δ1-LiZnPO4 by ML-r2SCAN → static dielectric constant 5.5